# ML estimates for possibly hypothetical materials

Q: What does ML-BEEF-vdW, on RPBE's structures give for the (10-11) face of Ni5SiSb [P-62m, #189]?
A: The CO adsorption energy (BEEF-vdW) is -1.86 eV.